Estimated by a model fitted to DFT

When monoclinic LaTaO4 (001) on cubic Si (100) is calculated with ML-r2SCAN+rVV10, the ideal work of separation (W_sep) is 1.17 J/m^2.
When cubic LaPb3 (111) on cubic SnF3 (111) is calculated with ML-r2SCAN+rVV10 (remark: this method failed a lab check: work of separation), the ideal work of separation (W_sep) is 0.68 J/m^2.
When hexagonal TaS2 (0001) on hexagonal Pt2Ge (10-10) is calculated with ML-r2SCAN+rVV10, the ideal work of separation (W_sep) is 1.26 J/m^2.
We ran ML-r2SCAN+rVV10 on Fm-3m Al(111) on F-43m AlAs(100) (remark: this method failed a lab check: work of separation) and found that its ideal work of separation (W_sep) is 1.23 J/m^2.